Estimates for ideal, clean interfaces

Calculations on the Sr(001)/rhenium diboride-structured ReB<sub>2</sub>(11−20) interface with estimated r2SCAN+rVV10 (remark: this method has passed no lab check, and failed one on pairs that react) yield a reversible work per unit area to separate the interface into two free surfaces of 2.3 J/m2.
Calculations on Cmcm AgCuS(010) on I4/mmm K2MgH4(001) with estimated r2SCAN+rVV10 yield a work per unit area to separate the interface into two free surfaces of 0.3 J/m2.
Calculations on P3221 SiO2(10-11) on F-43m CuI(110) with estimated r2SCAN+rVV10 yield a work per unit area to separate the interface into two free surfaces of 0.8 J/m2.
Calculations on SnF<sub>4</sub>(001) with a Sr<sub>3</sub>Sn<sub>2</sub>O<sub>7</sub>(100) overlayer with estimated r2SCAN+rVV10 yield a work per unit area to separate the interface into two free surfaces of 0.4 J/m2.